Predictions of a model fitted to DFT (not calculations)

compound & space group & system & theory & remark & result \\
\hline
Sn3(CO4)2 & P21/c & - & ML-r²SCAN & - & effective mass of a hole (m*h) 2.38 m₀ \\
tetragonal In₅GaBi & P4/mmm & - & ML-r2SCAN+rVV10 & - & modulus of rigidity 6.3 GPa \\
monolayer ZrS3 on Cu(111) & - & - & ML-r2SCAN+rVV10 & - & unrelaxed interfacial cleavage energy 1.50 J/m^2 \\
cubic CoCu₁₄Pt & Fm3̄m & V_Cu⁰ center, Cu-rich growth conditions & ML-r²SCAN & - & ΔEf 1.02 eV \\
cubic LiGeB₃ & Pa3̄ & Bᵢ center & ML-r2SCAN with HSE06 band edges & further charges may be stable & (0/-) CTL above the VBM 1.69 eV \\
melt-quenched amorphous NiTi (atomic ratio Ni:Ti = 50:50) & - & - & ML-r²SCAN & a learned potential made the glass; the modulus is about 15% above a fully relaxed glass's & Young's modulus of elasticity 107 GPa \\
glassy HfAlLaBaON (13.7 at.% Hf, 10.7 at.% Al, 9.9 at.% La, 8.6 at.% Ba, 37.7 at.% O and 19.4 at.% N) & - & - & ML-r2SCAN+rVV10 & a learned potential made the glass & ρ 6.41 g/cc \\
rhombohedral Th₂H₂TeSe₂(011̄8) & R3̄m & from the bulk band edges & ML-HSE06 & - & IP 5.68 eV \\
Li2Hf4Mg2NbN9 & P-1 & - & ML-r²SCAN & - & estimated band gap 1.21 eV \\
orthorhombic Li₂B₃O₄F₃ & P2₁2₁2₁ & - & ML-r2SCAN+rVV10 & - & incompressibility 30.0 GPa \\
monolayer Bi2Se3 on Y(0001) & - & - & ML-r2SCAN+rVV10 with HSE06 band edges & this method failed a lab check & Schottky barrier to the conduction band -0.60 eV \\
orthorhombic MgPtAl₄ & Cmcm & Mg–Pt antisite pair, charge: 0 & ML-r²SCAN & - & formation energy of a close antisite pair 1.67 eV \\